{"formula": "CdS(0001)–MoNi3 interface", "xc": "ML-r²SCAN with HSE06 band edges", "remark": "this method failed a lab check", "Schottky barrier to the conduction band [eV]": 0.07}
{"formula": "hexagonal WN(10-12) on a tetragonal SrAu2O4(101) substrate", "xc": "ML-r²SCAN+rVV10 with HSE06 band edges", "remark": "this method failed a lab check", "Schottky barrier to the conduction band [eV]": 1.31}
{"formula": "Ba54Sb11Te10Se25 glass", "xc": "ML-r²SCAN+rVV10", "remark": "a learned potential made the glass", "per-atom formation energy [eV/atom]": -1.52}
{"formula": "Au2HgS2", "sg": "C2/m", "xc": "ML-r²SCAN+rVV10", "me* [m_e]": 0.34}
{"formula": "Ac2BaO4", "sg": "Fd-3m", "xc": "ML-r²SCAN, quasi-harmonic to first order", "r²SCAN orientation-averaged coefficient of linear thermal expansion at room temperature [×10⁻⁶ K⁻¹]": 6.2}
{"formula": "Ca4CeAs4", "sg": "C2/m", "xc": "ML-r2SCAN meta-GGA", "me* [m_e]": 25.9}
{"formula": "Al4Zr3C6", "sg": "R-3m", "case": "Al hopping between interstitial positions, path: the easiest", "xc": "ML-r²SCAN on a learned potential's paths", "migration energy ΔEm [eV]": 1.18}
{"formula": "CdSiAs2", "sg": "I-42d", "case": "Cd on Si's site, in the growth that favours it most", "xc": "ML-r²SCAN with HSE06 band edges", "remark": "further charges may be stable", "defect formation enthalpy with the Fermi energy at midgap [eV]": 1.05}
{"formula": "SnCaK2S4(001)", "sg": "I-42m", "xc": "ML-r²SCAN+rVV10", "VBM depth below vacuum [eV]": 4.48}
{"formula": "interface between Pt3Sn(111) and LiNbO3(11−20)", "xc": "ML-r²SCAN+rVV10", "remark": "this method failed a lab check", "ideal work of separation [J/m^2]": 0.94}
{"formula": "Ga (gallium)", "sg": "P63/mmc", "case": "dilute Ba solute", "xc": "ML-r2SCAN meta-GGA", "ΔH_sol (elemental solute reference) [eV]": 1.24}
{"formula": "ε-GaSe(0001)/cubic PbS(110) heterojunction", "xc": "ML-r²SCAN+rVV10 with HSE06 band edges", "valence-band edge of the film above that of the substrate [eV]": -0.85}
{"formula": "In2CuAgTe2S2", "sg": "I4mm", "xc": "ML-r²SCAN+rVV10", "mh [m_e]": 0.65}
{"formula": "interface between Ca(111) and Na2O(111)", "xc": "ML-r²SCAN+rVV10 with HSE06 band edges", "Schottky barrier to the conduction band [eV]": 1.30}
{"formula": "RuTi/a-Al2O3 interface, with 2 O/nm² at the interface", "xc": "ML-r2SCAN meta-GGA", "remark": "a learned potential made the glass; this method failed a lab check", "effective metal work function [eV]": 4.08}
{"formula": "K2NHS2O7", "sg": "P21/c", "case": "v_S migration, ion charge: 2, path: the easiest", "xc": "ML-r²SCAN on a learned potential's paths", "migration energy ΔEm [eV]": 1.34}
{"formula": "SbI2", "sg": "P21/m", "case": "point defect v_Sb, in the growth that favours it most", "xc": "ML-r²SCAN+rVV10 with HSE06 band edges", "remark": "further charges may be stable", "defect formation enthalpy with the Fermi energy at midgap [eV]": 0.45}
{"formula": "SrNaBTe2O9", "sg": "P1", "xc": "ML-r2SCAN meta-GGA", "isotopically pure average lattice thermal conductivity at room temperature (r2SCAN, BTE) [W m-1 K-1]": 2.39}
{"formula": "ZnMgLiPS", "sg": "P3m1", "xc": "ML-r²SCAN and HSE06", "high-frequency dielectric constant": 6.26}
{"formula": "Si13As21Te66 glass", "xc": "ML-r²SCAN with HSE06's shift", "remark": "a learned potential made the glass; this method failed a lab check", "predicted optical gap E_opt from Tauc extrapolation [eV]": 0.79}
{"formula": "ZnO(000-1)–GdSi2 interface", "xc": "ML-r²SCAN with HSE06 band edges", "remark": "this method failed a lab check; 4f levels left out", "Schottky barrier to the conduction band [eV]": -0.02}
{"formula": "interface between Pb(111) and MoSi2(101)", "xc": "ML-r²SCAN+rVV10", "remark": "this method failed a lab check", "ideal work of separation [J/m^2]": 1.46}
{"formula": "B solute in Ti at 550 K", "xc": "ML-r2SCAN meta-GGA", "GB segregation free energy [eV]": -0.40}
{"formula": "P-3m1 TiSe2(0001) on P-3c1 Mg4Ta2O9(0001)", "xc": "ML-r²SCAN+rVV10", "remark": "this method failed a lab check", "ideal work of separation [J/m^2]": 0.42}
{"formula": "BeAl2AsP4", "sg": "I-42m", "xc": "ML-r²SCAN+rVV10", "K0 [GPa]": 82}
{"formula": "Ba2YSbSe3O3", "sg": "P-1", "case": "(10-4) surface", "xc": "ML-r²SCAN+U", "VBM depth below vacuum [eV]": 5.00}
{"formula": "a-Hf0.8Al0.2O1.9 gate dielectric on 4H-SiC", "xc": "ML-r²SCAN with hybrid band edges", "remark": "a learned potential made the glass; this method failed a lab check", "conduction-band edge of the insulator above that of the semiconductor [eV]": 0.98}
{"formula": "In0.6875Ga0.3125As0.0625P0.9375/MgS0.3125Se0.4375Te0.25 interface, coherently strained to (110)-oriented InP", "xc": "ML-HSE06 with spin–orbit coupling", "remark": "this method failed a lab check", "valence-band edge of the first layer above that of the second layer [eV]": 0.88}
{"formula": "amorphous S37Zn31W21Sn11 oxide", "xc": "ML-r²SCAN+rVV10", "remark": "a learned potential made the glass", "density ρ [g/cc]": 4.60}
{"formula": "SrZr(BO3)2", "sg": "R-3", "case": "(0001) surface, from the bulk band edges", "xc": "ML-HSE06 hybrid DFT", "VBM depth below vacuum [eV]": 5.57}
{"formula": "In2CaGe2(10-11)", "sg": "P-3m1", "xc": "ML-r²SCAN+rVV10", "surface formation energy [J/m^2]": 0.70}
{"formula": "BaZnO2", "sg": "Pbca", "case": "O vacancy", "xc": "ML-DD-RSH-CAM", "remark": "further charges may be stable", "transition level ε(0/+1) measured from the VBM [eV]": 3.39}